Properties predicted by machine learning for materials that may not exist:

With ML-DFT-HSE06, we obtain for oxygen substituting for arsenic in cubic gallium(III) arsenide [F-43m, No. 216] (remark: further charges may be stable) a (0/1+) donor level above the valence band of 0.75 eV.
With ML-DFT-r2SCAN, we obtain for glassy (TiO$_{2}$)$_{0.473}$(Ta$_{2}$O$_{5}$)$_{0.229}$(Nb$_{2}$O$_{5}$)$_{0.191}$(Ga$_{2}$O$_{3}$)$_{0.107}$ (remark: a learned potential made the glass) an ε$_{s}$ of 20.8.
Calculations on 1L-arsenene on a NbN (100) electrode with ML-r2SCAN+rVV10 with HSE06 band edges (remark: this method failed a lab check) yield an n-type barrier height of 0.34 eV.
Calculations on triclinic ordered Hf$_{0.7}$Zr$_{0.3}$S$_{2}$ [P-1, No. 2] with ML-DFT-HSE06 yield a predicted band gap of 1.76 eV.